Calculated results with some random noise added

crystal	symmetry	case	method	remark	binding energy Eb (positive = bound) for Fermi level at the host's own trapped hole's level [eV]
monoclinic HfO2	P21/c, No. 14	S_O-O_i	approximate HSE06	S_O–O_i(+6) has rearranged away from the named sites; S_O–O_i(+6) may not be converged; S_O(+8) may not be converged	0.82